Calculated results with some random noise added

approximate HSE06 hybrid DFT gives Zr at the Hf position in hafnium oxide (Pca2_1, no. 29) a (1-/0) CTL above the VBM of 5.85 eV.

approximate HSE06 hybrid DFT gives a F–Al defect pair (F(i)–Al(Si)) in 4H-silicon carbide (P6_3mc, no. 186) a (2-/0) CTL above the VBM of 1.62 eV.

approximate HSE06 hybrid DFT gives a N–Mg defect pair (N(O)–Mg(Si)) in alpha-quartz silica (remark: Mg_Si–N_O can rearrange into a lower defect) a (1+/2+) CTL above the VBM of 2.33 eV.

approximate HSE06 hybrid DFT gives a Sr–Ca defect pair (Sr(Zr)–Ca(Zr)) in monoclinic zirconia (P2_1/c, no. 14) (remark: the host may rearrange around Ca_Zr–Sr_Zr(0); the host may rearrange around Ca_Zr–Sr_Zr(-2)) a (2-/0) CTL above the VBM of 1.56 eV.